A fitted model's guesses for real and hypothetical materials (not first-principles results):

Zn2PN3(100)/t-ZrO2(100) stack | ML-r2SCAN+rVV10 (remark: this method failed a lab check) | work of separation 1.52 J/m^2
HfTi4S8 (P4332) | ML-r2SCAN meta-GGA | free-carrier plasma frequency 2.06 eV
Cd3Ag8Sn4HgSe4S12 (P-1), (010) surface | ML-r2SCAN meta-GGA | surface energy γ 0.29 J/m^2
Cs2GaReN4 (#82) | ML-r2SCAN+rVV10 | formation energy from the elements -0.42 eV atom⁻¹
AgPd2F6 (#136) | ML-HSE06 hybrid DFT | predicted E_gap 0.00 eV
Ba3YCoO6 (R-3c) | ML-r2SCAN meta-GGA | high-frequency relative permittivity 4.65
Lu3Pt/a-HfO2 interface, interfacial oxygen 4.5 nm⁻² | ML-r2SCAN meta-GGA (remark: a learned potential made the glass; this method failed a lab check) | effective metal work function 3.35 eV
BaZr0.75Sn0.25O3/KTa0.5Sb0.5O3 interface, strained to KNbO3 (001) | an ML model of a dielectric-dependent hybrid + SOC (remark: this method failed a lab check) | barrier height for electrons going from BaZr0.75Sn0.25O3 to KTa0.5Sb0.5O3 -0.99 eV